Crystal & Space group & Case & Functional & Result \\
\hline
Zr5ZnSb2 & I4/mcm, No. 140 & - & ML-r²SCAN & ΔEf -0.67 eV atom⁻¹ \\
Mg7PtV16O48 & P-1, No. 2 & at 300 K & ML-r²SCAN & lattice thermal conductivity without isotope scattering 2.80 W m⁻¹ K⁻¹ \\